Estimates, from a fitted model

Columns: ML-estimated lattice part of the thermal conductivity [W/(m K)]; ML-estimated melting temperature [K]; ML-estimated thermal conductivity [W/(m K)]; ML-estimated linear thermal expansion coefficient [10⁻⁶/K]; ML-estimated rigidity [GPa]
La0.89Ru3.25Pt0.75Sb12.02 | 1.51 1400 1.62 11 52
LuNiPb | 3.49 1400 15.2 14 44.0
GaNiGeSb2Se2 | 2.40 950 1.51 12 25.9
YbMg2As2 | 3.98 1700 3.57 13 39.0
Ti0.92Zr0.08Se2 | 1.90 1400 3.19 17 23.2
GeBi3.76Sb0.24Te7 | 0.58 810 0.80 17 19.2
trigonal GeBi3SbSe7 [#164] | 0.67 900 0.66 16 21.8
Pr2Fe12P7 | 5.5 1600 2.84 12 85
TmNiAs2 | 3.68 1500 10.6 14 47.2
Na3Al0.8Bi0.2F6 | 1.18 1000 1.84 26 25.0
CuTe2Zn | 5.3 1100 12.9 10 16.9
MnSnPd | 2.70 1200 17.1 13 26.9
SmS0.9Se0.1 | 8.3 2300 13.4 15 38.4
Bi1.6In0.4S3 | 0.89 1100 0.69 14 20.3
NiSm2Te | 3.04 1600 2.51 14 28.6
Ga2Fe2Se | 3.00 1100 2.92 17 39.4